Neural-network predictions for materials that may not exist (not simulated directly).

When triclinic Sn3TiSr4O12 [P-1] is calculated with ML-r2SCAN meta-GGA, the shear modulus is 93 GPa.

We ran ML-r2SCAN meta-GGA on orthorhombic Al3Rh [Cmcm] and found that its shear modulus is 59 GPa.

We ran ML-r2SCAN meta-GGA on triclinic C14H14N4O2 [P-1] and found that its shear modulus is 6 GPa.

When trigonal Ga3CdTe4 [P-3m1] is calculated with ML-r2SCAN meta-GGA, the shear modulus is 12 GPa.